{"formula": "Cu2TeSe2", "sg": "C2", "case": "Te and Se on each other's sites, charge: 0", "xc": "ML-r²SCAN+rVV10", "total energy change on exchanging the positions of two nearby atoms [eV]": 0.18}
{"formula": "Pt2LiK2O6", "sg": "C2/m, no. 12", "case": "pair of Pt_Li and Li_Pt antisite defects, charge: 0", "xc": "ML-r2SCAN", "total energy change on exchanging the positions of two nearby atoms [eV]": 1.92}